ML-r2SCAN gives the (110) surface plane of InZr6N4 in P4mm a vacuum work function of 3.16 eV.
ML-r2SCAN predicts that the (130) surface plane of Mo4AlN2 in Cmcm has a vacuum work function of 4.22 eV.
ML-r2SCAN predicts that the (10-10) surface of Zr6Ta2Ni2Ge8Rh in P-6m2 has a vacuum work function of 4.32 eV.
ML-r2SCAN predicts that the (0001) surface plane of K3Se4 in R-3m has a vacuum work function of 3.33 eV.
ML-r2SCAN gives the (201) surface plane of PaHfC2 in Pnma a vacuum work function of 2.92 eV.
ML-r2SCAN predicts that the (100) surface plane of Tm6Ta5C11 in P2/m has a vacuum work function of 3.86 eV.
ML-r2SCAN+rVV10 gives the (010) surface plane of Ta6Mn5Fe11Mo2 in Cmmm a vacuum work function of 4.55 eV.
ML-PBEsol gives the (100) surface plane of Rb3PtP2 in C2/c a vacuum work function of 1.57 eV.